## Th₂Ti₄N₃S₃ (C2/c, no. 15)
ML-r2SCAN results
ħω_p: 2.48 eV

## a-SiO₂/(Pa,Hg)O_x/a-HfO₂ (Pa:Hg = 75:25 in the interlayer)
ML-r2SCAN results
remark: a learned potential made the glass; this method failed a lab check; the HfO2 is largely crystalline
V_t shift: -0.457 V

## GaSr₂GeAs (P2₁/m, no. 11)
ML-r2SCAN+rVV10 results
predicted bandgap energy: 0.07 eV

## Au₃LiO₂F₁₀ (P3̄, no. 147)
ML-r2SCAN+rVV10 results
B_0: 29.1 GPa

## Ag₂Ca₄O₇ (P2₁/c, no. 14)
ML-r2SCAN+U results
CBM effective mass: 1.84 mₑ

## a-In–Sn–Zn–Ti–O (24.1 at.% In, 9.2 at.% Sn, 2.7 at.% Zn, 2.3 at.% Ti and 61.8 at.% O)
ML-r2SCAN+rVV10 results
remark: a learned potential made the glass
elastic modulus: 112 GPa

## amorphous ZrFeTi alloy (atomic ratio Zr:Fe:Ti = 63:33:4)
ML-r2SCAN results
remark: a learned potential made the glass
formation energy: 0.09 eV/atom

## AcO₂ (I4/mmm, no. 139)
ML-r2SCAN results
predicted bandgap energy: 3.34 eV

## AcH₃ (actinium trihydride) (Fm3̄m, no. 225)
ML-r2SCAN results
predicted bandgap energy: 0.68 eV

## SrWO4 (Pbcn), N on O's site
ML-r2SCAN with HSE06 band edges results
remark: further charges may be stable
trap level E_t − E_v (+/0): 1.97 eV

## CuLiTlRbTe₂ (P4̄m2, no. 115)
ML-HSE06+D3 results
predicted bandgap energy: 1.37 eV

## a-SiO₂/(Ge,Na)O_x/a-HfO₂ (Ge:Na = 50:50 in the interlayer)
ML-r2SCAN results
remark: a learned potential made the glass; this method failed a lab check; the HfO2 is largely crystalline
V_t shift: -0.867 V

## R-3 ZnSnF6(01-12) on R-3m KPrO2(10-14)
ML-r2SCAN+rVV10 with HSE06 band edges results
remark: 4f levels left out
VBO (ZnSnF₆ relative to KPrO₂): -5.34 eV

## Al₇Ge₂P₇ (R3m, no. 160)
ML-G0W0 with spin-orbit coupling results
predicted bandgap energy: 1.24 eV

## P4O8 (C2/c), (11-1) surface
ML-r2SCAN+rVV10 results
specific surface energy: 0.20 J m-2

## Ti₅Si₃(101̄0) with an Au(001) overlayer
ML-r2SCAN+rVV10 results
remark: this method failed a lab check
ideal work of separation (W_sep): 3.34 J m-2

## ZnSe₀.₅Te₀.₅/Si₀.₀₆₂₅Ge₀.₈₄₃₇₅Sn₀.₀₉₃₇₅ interface on a (001) Si₀.₂₅Ge₀.₇₅ substrate
ML-HSE06 with spin–orbit coupling results
remark: this method failed a lab check
VBO (ZnSe₀.₅Te₀.₅ relative to Si₀.₀₆₂₅Ge₀.₈₄₃₇₅Sn₀.₀₉₃₇₅): -0.97 eV

## Si2B4Pd9 (Cm)
ML-r2SCAN results
ħω_p: 3.45 eV

## Os₂Cr₂C (P3̄m1, no. 164)
ML-r2SCAN results
predicted bandgap energy: 0.00 eV

## Ge₈PdPt₇O₃₂ (Imma, no. 74)
ML-r2SCAN, quasi-harmonic to first order results
average linear CTE at room temperature (r2SCAN): 4.6 10⁻⁶/K

## Nb₂B₃(010) [Cmcm]/Rb₂S₅(001) [P2₁2₁2₁] Schottky contact
ML-r2SCAN+rVV10 with HSE06 band edges results
remark: this method failed a lab check
n-type Schottky barrier height: 1.36 eV

## PdThCaS₄ (Pnma, no. 62), (102) facet
ML-r2SCAN+rVV10 results
ionization potential (IP): 5.23 eV

## CdBr₂(0001) [P6₃mc] [4H polytype] on PbS(100) [Fm3̄m]
ML-r2SCAN+rVV10 results
remark: this method failed a lab check
separation work: 0.23 J m-2

## Os₅ScSe (P4/mmm, no. 123)
ML-r2SCAN results
B_0: 205 GPa

## Au₂Pd₇Ir₂Bi₈Ga₂ (C2/m, no. 12)
ML-r2SCAN results
ħω_p: 3.66 eV

## SnFeCuLiS₄ (Pc, no. 7)
ML-r2SCAN results
CBM effective mass: 3.7 mₑ

## Ir(111)/1L MoSi₂N₄ contact
ML-r2SCAN+rVV10 results
unrelaxed work of adhesion: 0.50 J m-2

## Ga₂Sr₃O₆ (R3, no. 146), (101̄4) facet, from the bulk band edges
ML-r2SCAN results
ionization potential (IP): 4.75 eV

## R-3m KErTe2(10-11) on Fm-3m Cu(100), fit 2
ML-r2SCAN+rVV10 results
remark: this method failed a lab check
separation work: 1.03 J m-2

## Ta₂Ga₃Si₂Ni₃HgO₁₇ (P1̄, no. 2)
ML-r2SCAN results
modulus of rigidity (G): 57 GPa

## Sc₅ZnSe₄ (P6₃/mmc, no. 194)
ML-r2SCAN, quasi-harmonic to first order results
average linear CTE at room temperature (r2SCAN): 12.7 10⁻⁶/K

## Ti₈GaP₄ (I4/m, no. 87), (130) facet
ML-r2SCAN results
specific surface energy: 1.84 J m-2